Pu2Se3F2 [P63/mmc]
functional: ML-r²SCAN
B0: 68 GPa